# Predictions of a model fitted to DFT

compound  space group  system  theory  remark  result
AlGaN (Al content 75%)/MgZnO (Mg content 31.25%) heterojunction, pseudomorphic on GaN(0001)  -  -  ML-HSE06+SOC  this method failed a lab check  hole barrier from the first layer into the second -0.22 eV
pabstite (BaSnSi3O9)  -  V_Ba migration, ion charge: 2, path: the easiest  ML-r2SCAN on a learned potential's paths  -  migration barrier 1.67 eV
Zr3Pt2CuIn2Sb  Cm  temperature: 300  ML-DFT-r2SCAN  -  mean lattice thermal conductivity with one isotope of each element at 300 K by the Boltzmann equation in r2SCAN 8.0 W/(m K)
PbCl2-type calcium fluoride  -  H_i, under the most favorable growth conditions for the defect  ML-r2SCAN with HSE06 band edges  further charges may be stable  formation energy with Fermi level in mid gap 2.07 eV